All values below are estimates from a machine-learned model of what the named method would give, not calculations or measurements. Some random noise has been added.

For the Gd3Si5/Si(110) interface with the Mg-on-Si substitution (remark: an idealized interface), the best-site segregation energy (interface minus semiconductor interior) at the ML-estimated r2SCAN level of theory is -3.07 eV.
For Cu on Ge's site next to Fe on Ge's site in diamond-cubic Ge (Fd-3m), the complex binding energy for neutral defects (positive means attraction) expected from ML-estimated HSE06 is about 0.2 eV.
The entry for the Ga_Si substitutional defect located at the Si(110)/YCu5 boundary (remark: an idealized interface) records the ML-estimated r2SCAN segregation energy (negative when the best interface site is more stable than a site inside the semiconductor) as -1.2 eV.
Note that the ML-estimated r2SCAN segregation energy (energy change on moving the dopant from inside the semiconductor to its most stable interface site) for the Zr_i defect at the boundary between Ge(110) and a film of Sr5Ge3 (remark: an idealized interface) is -2.2 eV.
The ML-estimated r2SCAN result for the dopant segregation energy of a substitutional Ga atom at an interface site in the PdSi (MnP type)/Si(110) stack (remark: an idealized interface) is -1.2 eV.
Estimated energy of segregation (dopant at the optimal interface site minus dopant in the semiconductor) for an interstitial Sc atom at an interface site in the TaRu (relaxed from COD 1523017)/Si(111) stack (remark: an idealized interface) (ML-estimated r2SCAN): about -3.1 eV.
Going by ML-estimated r2SCAN, the relaxed film-substrate work of separation for the W(110)/B-terminated Mo2B(001) (CuAl2 type) stack with 4.9e14 Zr atoms per square centimetre between the layers (remark: not checked against measurements) should be about 2.04 J/m2.
Note on the NiAl(110)/NbN(001) (rock salt type) interface after the addition of an amount of C equivalent to 1/2 ML (remark: this method has passed no lab check, and failed one on pairs that react): relaxed separation work (lower of the values for leaving the impurity on the film or on the substrate) with ML-estimated r2SCAN+rVV10 is 2.7 J/m2.
Modelling the B interstitial complexed with the H interstitial (B(i)–H(i)) in zincblende GaAs with ML-estimated HSE06, one finds that the E_b (isolated defects minus complex) for neutral pair from neutral constituents is 2.6 eV.
In the ML-estimated HSE06 description of the oxygen-silver pair (O_C–Ag_Si) in 4H-carborundum, the pairing energy for neutral pair from neutral constituents (energy released on pairing) is 4.4 eV.
In ML-estimated r2SCAN+rVV10, the relaxed film-substrate work of separation associated with Ni(111) on ZrO2(001) (tetragonal zirconia structure) with 1.3e15 atoms/cm² of C trapped beneath the film (remark: this method failed a lab check: a work of adhesion's change between two substrates) is about 0.3 J/m2.
The binding energy E_b (neutral defects, isolated defects minus complex) obtained with ML-estimated HSE06 for an O vacancy neighboring a Ca dopant on an Y site (V_O–Ca_Y) in cubic yttrium(III) oxide is 4.68 eV.
For the segregation energy (best interface site versus semiconductor bulk, negative values favour pile-up) for the S interstitial at the buried interface of EuSi2-covered Si(100) (remark: an idealized interface), the ML-estimated r2SCAN value is -4.8 eV.
What does ML-estimated HSE06 give for the binding energy E_b (neutral defects, energy cost of separating the pair) of the complex formed by substitutional Ba and interstitial O in Si? about 1.65 eV.
